ML-revTPSS gives FeCo<sub>6</sub>In<sub>3</sub> (P2<sub>1</sub>/m) a bulk modulus K of 160 GPa.